Estimated by a model fitted to DFT

ML-predicted r²SCAN+rVV10 run on Ir (001) in contact with LaPO4 (001) (remark: this method failed a lab check: a work of adhesion's change between two substrates) finished: work of separation = 0.94 J/m²
ML-predicted r²SCAN+rVV10 run on Ca4Bi2O (001) deposited on CrN (100) finished: work of separation = 1.09 J/m²